Machine-learning estimates for materials that may not exist.

Calculations on Co on the Cu site in Cu2CdGeTe3S [Cm, no. 8] with ML-r2SCAN+rVV10 with HSE06 band edges (remark: further charges may be stable) yield a trap level E_t − E_v (+/0) of 0.43 eV.

With ML-r2SCAN with HSE06 band edges, we obtain for a S monovacancy in Sc2OS2 [Immm, no. 71] (remark: further charges may be stable) a trap level E_t − E_v (+/0) of 2.44 eV.

With ML-r2SCAN with HSE06 band edges, we obtain for Mo on the vanadium site in indium vanadate [P2/c, no. 13] (remark: further charges may be stable) a trap level E_t − E_v (+/0) of 2.54 eV.

Calculations on Te on Cd's site in ZnCdTe2 [P-4m2] with ML-DFT-HSE06 (remark: further charges may be stable) yield a trap level E_t − E_v (+/0) of 0.43 eV.

Calculations on Fe on the Be site in BeSnAsP [I2_12_12_1, no. 24] with ML-r2SCAN with HSE06 band edges (remark: further charges may be stable) yield a trap level E_t − E_v (+/0) of 0.33 eV.

With ML-DFT-HSE06, we obtain for Ho on Sr's site in SrCuScSe2S [Cmcm] (remark: further charges may be stable; 4f levels left out) a trap level E_t − E_v (+/0) of 1.60 eV.

With ML-r2SCAN with HSE06 band edges, we obtain for interstitial O in PoTi3O8 [P-1] (remark: further charges may be stable) a trap level E_t − E_v (+/0) of 0.98 eV.

Calculations on C on the O site in Sr2Si2B4S3O9 [C2/c, no. 15] with ML-DFT-HSE06 (remark: further charges may be stable) yield a trap level E_t − E_v (+/0) of 1.39 eV.

Calculations on interstitial Si in MoSiO5 [P21/c] with ML-DFT-HSE06 (remark: further charges may be stable) yield a trap level E_t − E_v (+/0) of 3.33 eV.

Calculations on an As monovacancy in ZnSiAsSb [Cc, no. 9] with ML-r2SCAN with HSE06 band edges (remark: further charges may be stable) yield a trap level E_t − E_v (+/0) of 0.27 eV.

With ML-DFT-HSE06, we obtain for a S self-interstitial in scandium indium sulfide (ScInS3) [P-1, no. 2] (remark: further charges may be stable) a trap level E_t − E_v (+/0) of 0.56 eV.

Calculations on F on the Se site in cadmium selenide [F-43m, no. 216] with ML-DFT-HSE06 (remark: further charges may be stable) yield a trap level E_t − E_v (+/0) of 1.51 eV.

Calculations on Al on the C site in Ra2CaC6O6N6 [R-3, no. 148] with ML-r2SCAN with HSE06 band edges (remark: further charges may be stable) yield a trap level E_t − E_v (+/0) of 1.50 eV.

Calculations on N on the O site in TmMoO4F [C2/m, no. 12] with ML-r2SCAN with HSE06 band edges (remark: further charges may be stable; 4f levels left out) yield a trap level E_t − E_v (+/0) of 1.77 eV.

Calculations on S on F's site in AuOF [R-3] with ML-r2SCAN with HSE06 band edges (remark: further charges may be stable) yield a trap level E_t − E_v (+/0) of 1.17 eV.

Calculations on C on As's site in BaAs2 [Pc] with ML-r2SCAN+rVV10 with HSE06 band edges (remark: further charges may be stable) yield a trap level E_t − E_v (+/0) of 0.30 eV.